Estimates from a network trained on simulations for materials that may not exist:

Formula  Space group  Method  Result
Ba2Sr3MgTe6  C2/m  ML-HSE06  electronic contribution to the dielectric constant 5.67
monoclinic Cu2BiAlSe2S2  No. 5  ML-r2SCAN  electronic contribution to the dielectric constant from r2SCAN 9.7